Task: estimate the ML-DFT (r2SCAN) result for the (01-12) surface of Ba3Bi2Te2S4 (R-3m).
Answer: surface energy 0.37 J/m2